ZrZnAl6 in P4/mmm, (112) surface by ML-RPBE -> RPBE-calculated nitrogen adsorption energy ΔE_N* -1.06 eV
ScMoB2 in Pnma, (100) surface by ML-RPBE -> RPBE-calculated carbon adsorption energy ΔE_C* 1.06 eV
MgWB3 in Cmcm, (131) surface by an ML model of the study of adsorption in HSE06+D4 (starting from r2SCAN's structures) -> E_ads(O) from HSE06+D4 -2.04 eV
Ba3RuO5 in C2/m, (110) surface by an ML model of the study of adsorption in HSE06+D4 (starting from r2SCAN's structures) -> CO adsorption energy (HSE06+D4) -1.48 eV
Sn5HgAu2Rh12 in Fmm2, (010) face by an ML model of the study of adsorption in HSE06+D4 (starting from r2SCAN+rVV10's structures) -> E_ads(S) from HSE06+D4 -0.48 eV
Tl2Mg2USe6 in P3, (01-12) surface by ML-RPBE -> energy of adsorption of OH (GGA-RPBE) 0.28 eV
PtSb3 in R-3m, (10-14) face by ML-DFT (r2SCAN) -> adsorption energy E_ads of H at the r2SCAN level 0.07 eV
BaSr2Zn3 in Pm-3m, (110) surface by ML-RPBE -> RPBE-calculated nitrogen adsorption energy ΔE_N* -0.35 eV
HfSr2O4 in I4/mmm, (001) face by an ML model of the study of adsorption in HSE06+D4 (starting from r2SCAN's structures) -> E_ads(F) from HSE06+D4 0.73 eV
AlNdPbO4 in Cmcm, (100) face by an ML model of the study of adsorption in HSE06 (starting from r2SCAN's structures) -> adsorption energy E_ads of OH calculated with the HSE06 hybrid functional 1.26 eV
HfO3 in Cmcm, (100) face by an ML model of the study of adsorption in HSE06+D4 (starting from r2SCAN's structures) -> E_ads(F) from HSE06+D4 1.44 eV
La3Cu2Ge3 in Cmcm, (001) surface by ML-RPBE -> RPBE-calculated hydrogen adsorption energy ΔE_H* -0.55 eV
Pd7V in I4/mmm, (001) face by ML-RPBE -> RPBE-calculated hydrogen adsorption energy ΔE_H* -0.29 eV
Ba19In9N9 in C2/m, (010) surface by ML-DFT (r2SCAN) -> adsorption energy E_ads of H at the r2SCAN level -0.83 eV
Al2B in P-3m1, (01-13) face by ML-RPBE -> RPBE-calculated hydrogen adsorption energy ΔE_H* -0.18 eV
AgV2 in R-3m, (0001) face by ML-DFT (r2SCAN) -> adsorption energy E_ads of Cl at the r2SCAN level -0.83 eV